# ML estimates (not calculations)

Fm-3m NaCl(110) on I-42d AgInSe2(101)
functional: ML-r2SCAN+rVV10 with HSE06 band edges
valence band step from the substrate to the film: -2.8 eV

melt-quenched amorphous Ga₁₀Si₂₅Te₄₅Se₂₀ (at.%)
functional: ML-r2SCAN+D3
remark: a learned potential made the glass
ΔE_form: -0.2 eV atom⁻¹

crystalline Zr₃MoN₄ gate on HfO₂, with 2 O/nm² at the interface
functional: ML-r²SCAN
remark: a learned potential made the glass
W_sep (unrelaxed): 4.2 J/m2

CaMg2Ni9 (space group R-3m)
functional: ML-r²SCAN
enthalpy of formation: -0.1 eV atom⁻¹

ditantalum boride (0001) (space group R3̄m)
functional: ML-r²SCAN
surface formation energy: 2.8 J/m2

YMg₂Zr₂In₅ (space group P6₃/mmc)
functional: ML-r²SCAN
enthalpy of formation: -0.4 eV atom⁻¹

Bi (0001) on MgSiN₂ (100)
functional: ML-r2SCAN+rVV10 with HSE06 band edges
electron Schottky barrier: 3.3 eV

Si₀.₉B₀.₁O₁.₉₅/Si gate stack
functional: ML-r2SCAN with hybrid band edges
remark: a learned potential made the glass; this method failed a lab check
conduction band discontinuity (insulator minus the semiconductor): 3.2 eV

Ba₂Cd₂GaP₃O₁₃ (space group P1)
functional: ML-r²SCAN
enthalpy of formation: -2.5 eV atom⁻¹

Na₂LaTaN₄ (space group Pmn2₁)
functional: ML-r²SCAN
me*: 1.7 m0

Mg₃ZnSn₂Au (space group Cmmm)
functional: ML-r²SCAN
estimated energy band gap: 0.0 eV

Ti2Zn3Ni3MoO12 (space group C2/c)
functional: ML-r2SCAN+U and HSE06
electronic contribution to the dielectric constant: 4.9

P4/nmm Ba₂OTe (001)/P4̄m2 InGaAs₂ (112) [zincblende (110)] junction
functional: ML-r2SCAN+rVV10
remark: this method failed a lab check
work of separation per unit area: 0.3 J/m2

titanium disulphide (space group R3̄m), aluminum substituting for titanium
functional: ML-HSE06
remark: further charges may be stable
(0/-) level relative to the valence band maximum: 0.0 eV

interface of AlₓGa₁₋ₓAs (x = 0.3125) with Sb, (001) orientation, at the in-plane lattice constant of GaP
functional: ML-HSE06 + SOC
remark: this method failed a lab check
conduction band step from the first layer to the second layer: -0.5 eV

amorphous Si54Ta46 oxynitride with 35% N
functional: ML-HSE06
remark: a learned potential made the glass
estimated electronic gap counting tail states: 3.3 eV